A fitted model's guesses for known or invented materials (not simulated directly):

[ML-r²SCAN+rVV10 with HSE06 band edges] cubic KHgF3 (100)/monoclinic GdTaO4 (001) junction (remark: 4f levels left out): valence band discontinuity ΔEv (positive if higher in KHgF3) = 0.1 eV
[ML-r²SCAN+rVV10 with HSE06 band edges] cubic GeTe (100)/rhombohedral Ca2PI (0001) junction: valence band discontinuity ΔEv (positive if higher in GeTe) = 1.3 eV
[ML-r²SCAN+rVV10 with HSE06 band edges] orthorhombic MgSiN2 (100)/monoclinic PrNbO4 (010) junction (remark: 4f levels left out): valence band discontinuity ΔEv (positive if higher in MgSiN2) = 1.8 eV
[ML-r²SCAN+rVV10 with HSE06 band edges] TiO2 (100) [P42/mnm]/tetragonal AlGaAs2 (100) [zincblende (110)] junction: valence band discontinuity ΔEv (positive if higher in TiO2) = -2.8 eV
[ML-r²SCAN+rVV10 with HSE06 band edges] cubic NaCl (100)/hexagonal LaSeF (10-12) junction: valence band discontinuity ΔEv (positive if higher in NaCl) = -2.7 eV
[ML-r²SCAN+rVV10 with HSE06 band edges] rhombohedral Ba2NF (10-14)/cubic KCl (100) junction: valence band discontinuity ΔEv (positive if higher in Ba2NF) = 4.2 eV
[ML-r²SCAN+rVV10 with HSE06 band edges] Pa-3 PtAs2(100) on Pnma GdScO3(100) (remark: 4f levels left out): valence band discontinuity ΔEv (positive if higher in PtAs2) = 2.9 eV
[ML-r²SCAN+rVV10 with HSE06 band edges] hexagonal MoTe2 (0001)/cubic PbTiO3 (100) junction: valence band discontinuity ΔEv (positive if higher in MoTe2) = 0.9 eV
[ML-r²SCAN+rVV10 with HSE06 band edges] cubic LiCl (100)/orthorhombic SiB3 (110) junction: valence band discontinuity ΔEv (positive if higher in LiCl) = -3.5 eV
[ML-r²SCAN+rVV10 with HSE06 band edges] monoclinic Lu2SiO5 (10-1)/rhombohedral Bi2Se3 (0001) junction: valence band discontinuity ΔEv (positive if higher in Lu2SiO5) = -2.2 eV
[ML-r²SCAN+rVV10 with HSE06 band edges] monoclinic Bi2In4S9 (100)/orthorhombic AlInN2 (010) [wurtzite (10-10)] junction, fit 2: valence band discontinuity ΔEv (positive if higher in Bi2In4S9) = -0.2 eV
[ML-r²SCAN+rVV10 with HSE06 band edges] rhombohedral RbHoSe2 (10-14)/orthorhombic LaYO3 (001) junction (remark: 4f levels left out): valence band discontinuity ΔEv (positive if higher in RbHoSe2) = 1.4 eV